These calculated values have been blurred a little, so none is exact

Si2N2O (space group No. 36), Cr(i) diffusion, orthorhombic, +1 charge state, unpaired electrons: 5 / approximate DFT (r2SCAN) / migration barrier along [0 0 1]: 0.21 eV